Estimates, from a fitted model

Columns: ML-estimated elastic constant C13 [gigapascals]; ML-estimated formation enthalpy [eV/atom]; ML-estimated melting point [K]
MgBrF | 18.2 -2.82 1100
Fe2Co3Si (iron cobalt silicide) | 129 -0.31 1600
EuFO | 74 -3.81 2100
Mn2.55Sb1.45 | 40.9 -0.13 1200
CCaMoO7Sr2 | 59 -2.70 1600
MnH2 | 37.1 -0.12 1000
Hf0.5Ce0.5O2 (hafnium cerium oxide) | 110 -3.80 2400
Ta5In2Si | 115 -0.22 2100
Mn3Ge3P4O22 | 46.8 -2.17 1200
NbO0.8Se1.2 | 15.5 -1.61 1500
intermetallic Fe0.65V0.35 | 79 -0.13 1700
Te0.95S0.05 | 24.0 -0.01 650
Ga0.5Sc0.5P (gallium scandium phosphide) | 59 -0.94 1500
BaBH4ClO4 | 26.6 -1.93 850
AlAsS4 | 18.9 -0.58 930
intermetallic Ti1.81Zr0.19 | 69 -0.05 1700
CuPbO3 (copper lead oxide) (R-3c, rhombohedral) | 81 -0.87 1200
AgC3 (I4/mcm) | 21.2 0.61 1000